Estimated by a model fitted to DFT

We ran ML-predicted HSE06 on As_O–V_O pair [+1] in SnO (tetragonal) and found that its activation energy for migration is 1.73 eV.

We ran surrogate HSE06 on Ga_i^+1 in rutile TiO2 and found that its kinetic barrier to long-range diffusion is 0.81 eV.